A fitted model's guesses for known or invented materials (not calculations)

At the ML-PBEsol+SOC level, Ti3As7 [Im-3m, No. 229] shows a room-temperature resistivity of 80 uOhm cm.
At the ML-DFT (r2SCAN) level, MoCrPt14 [P4/mmm] shows a room-temperature resistivity of 25 uOhm cm.
According to ML-DFT (r2SCAN), AcBi7Te8Au8 [C2/m] has a room-temperature resistivity of 95 uOhm cm.
At the ML-DFT (r2SCAN) level, Ti5Cd4Ga3 [R-3m, No. 166] shows a room-temperature resistivity of 53 uOhm cm.
According to ML-DFT (r2SCAN), Pu4C2Cl5 [Immm] has a room-temperature resistivity of 204 uOhm cm.
According to ML-DFT-PBEsol, Sc4Au3 [Cmmm, No. 65] has a room-temperature resistivity of 49 uOhm cm.
According to ML-DFT (r2SCAN), Li2AgSn [F-43m] has a room-temperature resistivity of 9 uOhm cm.
At the ML-DFT (r2SCAN) level, CuIn6 [Cmmm] shows a room-temperature resistivity of 15 uOhm cm.
According to ML-DFT-PBEsol, CuMnTe2 [I-42d, No. 122] has a room-temperature resistivity of 42 uOhm cm.
At the ML-DFT (r2SCAN) level, SrNiIn3 [Immm, No. 71] shows a room-temperature resistivity of 21 uOhm cm.
According to ML-DFT (r2SCAN), ScB2In [Fm-3m, No. 225] has a room-temperature resistivity of 17 uOhm cm.
At the ML-DFT (r2SCAN) level, Sc3Se7S [R-3, No. 148] shows a room-temperature resistivity of 105 uOhm cm.
At the ML-DFT (r2SCAN) level, KRh2P2 [I4/mmm, No. 139] shows a room-temperature resistivity of 20 uOhm cm.
According to ML-DFT (r2SCAN), Hf2ZrNi9 [P4/mmm] has a room-temperature resistivity of 15 uOhm cm.
According to ML-DFT (r2SCAN), Mn3V2Sb3As2 [Pm, No. 6] has a room-temperature resistivity of 85 uOhm cm.
At the ML-DFT (r2SCAN) level, YMo2Al4B [I4/mmm, No. 139] shows a room-temperature resistivity of 42 uOhm cm.
According to ML-DFT-PBEsol, CaCo2Ge2 [I4/mmm, No. 139] has a room-temperature resistivity of 14 uOhm cm.
At the ML-DFT (r2SCAN) level, ordered ZrAl1.8Ga1.2 [P63/mmc, No. 194] shows a room-temperature resistivity of 33 uOhm cm.
According to ML-DFT-PBEsol, Ni8B2As [C2/m, No. 12] has a room-temperature resistivity of 22 uOhm cm.
According to ML-PBEsol+SOC, LaTiIr2Zn [I-4m2, No. 119] has a room-temperature resistivity of 57 uOhm cm.
At the ML-DFT (r2SCAN) level, ZrSn3 [I4/mmm, No. 139] shows a room-temperature resistivity of 25 uOhm cm.
According to ML-DFT-PBEsol, Y10AlGa6Ni2Ag5 [Cm] has a room-temperature resistivity of 104 uOhm cm.
At the ML-DFT-PBEsol level, Mn3Re24B12Ir [P4/m, No. 83] shows a room-temperature resistivity of 76 uOhm cm.
According to ML-DFT (r2SCAN), Y5PdAu9 [I4] has a room-temperature resistivity of 17 uOhm cm.